# Neural-network predictions for real and hypothetical materials

When Ag₃Ge [Imm2] is calculated with ML-r²SCAN, the elastic stiffness C66 is 22.9 GPa.

When CdI₂ (cadmium iodide) [R3̄m] is calculated with ML-r²SCAN+U+rVV10 and HSE06, the highest polar LO phonon frequency is 151 cm⁻¹.

When YSc(PO₄)₂(011̄4) [P3̄m1] is calculated with ML-r²SCAN, the predicted energy gap at the surface is 3.78 eV.

When LaAl₃Si₂Ni₂B [P3m1] is calculated with ML-r²SCAN, the volume-normalised absorption cross-section of a small spherical particle in water over 400–700 nm is 12.0 μm²/μm³.